Estimated by a model fitted to DFT

{"compound": "ZB gallium arsenide", "system": "complex of tungsten incorporated on the gallium sublattice and calcium incorporated on the gallium sublattice", "method": "surrogate hybrid DFT (HSE06)", "binding energy of the complex (energy cost of separating the pair) for Ca_{Ga}⁻ + W_{Ga}⁺ -> (Ca_{Ga}–W_{Ga})⁰ [eV]": 0.39}
{"compound": "bixbyite yttrium oxide", "system": "diffusion of yttrium-site hafnium via yttrium vacancies, 2- charge state", "method": "estimated hybrid DFT (HSE06)", "migration barrier [eV]": 3.2}
{"compound": "HfSiO4 (hafnium silicate)", "space_group": "I41/amd, no. 141", "system": "complex of a hafnium vacancy defect and indium incorporated on the hafnium sublattice", "method": "surrogate hybrid DFT (HSE06)", "binding energy of the complex (energy cost of separating the pair) for In_{Hf}⁻ + Vac_{Hf}⁴⁻ -> (In_{Hf}–Vac_{Hf})⁵⁻ [eV]": -1.24}
{"compound": "diamond cubic silicon", "system": "complex of a substitutional zinc dopant and a substitutional antimony dopant", "method": "estimated hybrid DFT (HSE06)", "binding energy of the complex (energy cost of separating the pair) for Sb_{Si}⁺ + Zn_{Si}²⁻ -> (Sb_{Si}–Zn_{Si})⁻ [eV]": 1.2}
{"compound": "w-aluminum nitride", "system": "complex of the lithium interstitial and arsenic incorporated on the nitrogen sublattice", "method": "estimated hybrid DFT (HSE06)", "binding energy of the complex (energy cost of separating the pair) for EF at the VBM [eV]": -0.9}
{"compound": "hexagonal boron nitride", "system": "copper diffusing interstitially, 2+ charge state", "method": "ML-predicted DFT (r2SCAN)", "migration barrier [eV]": 0.24}
{"compound": "diamond-cubic germanium", "space_group": "Fd-3m, no. 227", "system": "complex of the oxygen interstitial and a substitutional tungsten dopant", "method": "ML-estimated hybrid DFT (HSE06)", "remark": "shallow levels aren't counted", "trap level Et − Ev (+/0) [eV]": 0.51}
{"compound": "cassiterite (tin dioxide)", "system": "complex of lithium incorporated on the tin sublattice and chlorine incorporated on the oxygen sublattice", "method": "surrogate hybrid DFT (HSE06)", "binding energy of the complex (energy cost of separating the pair) for EF at the VBM [eV]": 2.36}
{"compound": "cubic diamond (carbon)", "system": "complex of a substitutional titanium dopant and a substitutional oxygen dopant", "method": "ML-hybrid DFT (HSE06)", "remark": "shallow levels aren't counted", "trap level Et − Ev (0/−) [eV]": 3.41}
{"compound": "SiC", "space_group": "P63mc", "system": "Mg migration by the interstitial mechanism, 4H, charge +2", "method": "ML-predicted hybrid DFT (HSE06)", "migration barrier [eV]": 2.38}
{"compound": "zinc-blende ZnSe", "system": "complex of the copper interstitial and scandium incorporated on the zinc sublattice", "method": "ML-hybrid DFT (HSE06)", "remark": "shallow levels aren't counted", "trap level Et − Ev (2+/0) [eV]": 1.85}
{"compound": "zinc-blende cadmium telluride", "system": "silicon diffusing interstitially, neutral charge state", "method": "ML-predicted DFT (r2SCAN)", "migration barrier [eV]": 0.58}
{"compound": "monoclinic gallium oxide", "system": "complex of tellurium incorporated on the oxygen sublattice and silicon incorporated on the gallium sublattice", "method": "ML-predicted hybrid DFT (HSE06)", "binding energy of the complex (energy cost of separating the pair) for EF at midgap [eV]": -0.17}
{"compound": "baddeleyite (zirconia)", "system": "complex of an oxygen-on-zirconium antisite and hafnium incorporated on the zirconium sublattice", "method": "ML-hybrid DFT (HSE06)", "binding energy of the complex (energy cost of separating the pair) for Hf_{Zr}⁰ + O_{Zr}²⁻ -> (Hf_{Zr}–O_{Zr})²⁻ [eV]": 0.17}
{"compound": "InGaZnO4 (IGZO)", "space_group": "P2/m, no. 10", "system": "complex of tin incorporated on the gallium sublattice and boron incorporated on the gallium sublattice, ordered arrangement of the alloy atoms", "method": "estimated hybrid DFT (HSE06)", "binding energy of the complex (energy cost of separating the pair) for B_{Ga}⁰ + Sn_{Ga}⁺ -> (B_{Ga}–Sn_{Ga})⁺ [eV]": 0.17}
{"compound": "HfZrO4 (HZO)", "space_group": "Pc, no. 7", "system": "complex of the copper interstitial and cadmium incorporated on the zirconium sublattice, ordered arrangement of the alloy atoms", "method": "ML-estimated hybrid DFT (HSE06)", "binding energy of the complex (energy cost of separating the pair) for neutral pair from neutral constituents [eV]": 6.43}